A fitted model's guesses for materials that may not exist (not simulated directly):

triclinic CaTeO3 (P-1) / ML-r²SCAN / formation energy: -2.10 eV per atom
arsenic trisulfide (010) covered by magnesium diboride (10-11) / ML-r²SCAN+rVV10 (remark: this method failed a lab check) / work of separation: 1.31 J/m²
ScAgP4O12 (P21/c) / ML-r²SCAN / electronic permittivity: 2.75
Ca4MgCdNiS7 (R3m) / ML-r²SCAN+rVV10 / electron effective mass: 3.0 electron masses
In0.3125Al0.6875As0.3125P0.6875/MgSe0.125S0.875 heterojunction, coherently strained to (001)-oriented AlAs0.8125P0.1875 / ML-HSE06 + spin-orbit coupling (remark: this method failed a lab check) / electron barrier from the first layer into the second: 0.28 eV
melt-quenched amorphous In11Ge63Te26 (at.%) / ML-r²SCAN+rVV10 (remark: a learned potential made the glass) / formation energy: 0.06 eV/atom
tetragonal Ba2Ta4CuGa3 (P-4m2) / ML-r²SCAN / shear modulus: 28.0 GPa
melt-quenched amorphous Ge21Si8Sb24Te47 (at.%) / an ML model of a learned potential / density: 5.41 g/cm³
monoclinic Fe2S3 (Cc) / ML-r²SCANh / electronic permittivity: 7.84
orthorhombic KCd2GaTe4 (Pmn2_1) / ML-r²SCAN / estimated band gap: 1.43 eV
LaPS4 (I41/acd), Dy on La's site / ML-r²SCAN+rVV10 with HSE06 band edges (remark: further charges may be stable; 4f levels left out) / transition level above valence band (+1/0): 0.30 eV
a-Fe69Zr17Ni10B4 (at.%) / ML-r²SCAN (remark: a learned potential made the glass; the modulus is about 15% above a fully relaxed glass's) / Young's modulus: 123 GPa
trigonal Y2Mg2O5 (P-3m1) / ML-r²SCAN+D4 / bulk modulus: 118 GPa
orthorhombic LiNd2S3 (Immm) / ML-r²SCAN (remark: 4f levels left out) / estimated band gap: 0.00 eV
triclinic La6TiCl10 (P-1) / ML-r²SCAN+rVV10 / hole mass: 3.6 m_e
NdScO3 (R3c) / ML-PBE0 / static dielectric constant: 27.0
RbMg3VIn3S9 (P2/m) / ML-G0W0 with spin-orbit coupling / estimated band gap: 1.62 eV
monoclinic MnTeSi2O6 (C2/c), (001) surface / ML-r²SCAN+U / surface energy: 0.74 J/m²
a-Co70B13C17 (at.%) / ML-r²SCAN (remark: a learned potential made the glass) / density: 8.06 g/cm³
single-layer WSSe (Se side down) contacted by ruthenium(10-11) / ML-r²SCAN+rVV10 / unrelaxed work of separation: 1.33 J/m²
monoclinic ZrGe2O4 (C2/m), (31-1) surface / ML-r²SCAN+rVV10 / ionization energy: 5.57 eV
Be on CdSe(10-10) / ML-r²SCAN / interface energy: 1.43 J/m²
monoclinic Ca2Ta2O7 (C2/m), W substituting for Ta / ML-r²SCAN with HSE06 band edges (remark: further charges may be stable) / transition level above valence band (+1/0): 4.14 eV
rhombohedral Zr3Re5SnC2N3 (R-3m) / ML-HSE / estimated band gap: 0.00 eV
monolayer GaTe on Ru(0001) / ML-r²SCAN+rVV10 with HSE06 band edges (remark: this method failed a lab check) / electron barrier: 0.75 eV
melt-quenched amorphous (Al2O3)0.645(In2O3)0.173(ZnO)0.182 / ML-r²SCAN (remark: a learned potential made the glass) / static dielectric constant: 10.2
monoclinic ordered Hf0.5Zr1.5Sc2O7 (P2_1) / ML-evGW0 / estimated band gap: 6.37 eV
V3Sb on Si(111) / ML-r²SCAN / interface energy: 0.62 J/m²
melt-quenched amorphous Zr55H45 (at.%, 2.759 g/cm3) / ML-r²SCAN+rVV10 (remark: a learned potential made the glass) / Young's modulus: 155 GPa
Hf3Pd in contact with amorphous hafnium silicate / ML-r²SCAN (remark: a learned potential made the glass) / unrelaxed work of separation: 2.80 J/m²
Ir on InGaP2(110) / ML-r²SCAN / interface energy: 0.51 J/m²
trigonal Sm3V2Cu4Si6 (P3m1) / ML-r²SCAN, quasi-harmonic to first order / mean linear thermal expansion at 300 K by r2SCAN: 10.4 10⁻⁶/K